Estimates, from a fitted model

# ML-estimated Young's modulus [GPa]; ML-estimated thermal conductivity [W/m·K]; ML-estimated Debye temperature [K]; ML-estimated energy of formation [eV atom⁻¹]
Ge3Ru5 is 230 5.1 353 -0.20
Ti0.4Ta0.6N is 460 30 581 -1.48
Ta0.94Mn0.06Co is 260 14 339 -0.25
C1 Ni4 is 190 25 392 0.02
Al1 Cs3 O3 (space group C2/m) is 35 0.8 192 -2.23
Ba2LiO3 is 80 1.7 297 -2.57
Y2Se3 is 66 2.6 246 -2.14
H0.86Zr0.14N (space group Fm-3m) is 33 2.6 353 -0.19
B9 N1 V8 Zr2 is 450 40 836 -0.86
Ti0.48V0.52C is 480 31 916 -0.77
Ti1.02Cr1.7856Pt0.0744Mo0.12 is 200 25 472 -0.08
Ti0.9W0.1C is 480 30 845 -0.92
Dy3Nb0.45Sb0.55O7 is 200 1.2 436 -3.43
As2 B1 O17 Y7 is 160 2.3 493 -3.33
Ta0.6Ti0.4C0.97 is 531 42 671 -0.90
Ta0.87Zr7.13O0.02 is 90 11 219 -0.06
Ge2 Li6 S7 is 45 3.4 351 -1.15
H6 Li1 Nb1 (space group R-3) is 60 13 448 -0.11
B1 Li3 is 37 22 469 -0.10
Ni2 S1 Sn1 is 120 22 285 -0.42
Os0.6Cr0.4 is 390 24 410 0.04
Er0.6003Dy0.0667Yb0.667Lu0.667Si2O7 is 190 4.2 477 -3.54
HoMn6Ge5.9Ga0.1 (space group P6/mmm) is 220 4.3 470 -0.30
Ga4 Nb1 Zn1 is 170 25 371 -0.26
N6 Ta5 Ti1 is 470 25 524 -1.33
As2Se0.75Te2.25 is 51 0.9 190 -0.09
F2 Fe2 N3 Zr3 is 220 5.1 449 -1.91
Al1 B2 Ti2 is 340 38 827 -0.82
Pt2.01Pd1.99 is 170 70 259 -0.02
Er0.667Yb0.667Lu0.667Ge0.1Si1.9O7 is 190 4.1 481 -3.50
Al2 Ca1 Gd2 O7 is 260 3.0 587 -3.64
Cr23B6 is 390 13 705 -0.20